Properties predicted by machine learning for materials that may not exist (not calculations):

[ML-r2SCAN meta-GGA] Hf3Ge2/AlGaN2(000-1): interface energy = 0.35 J/m²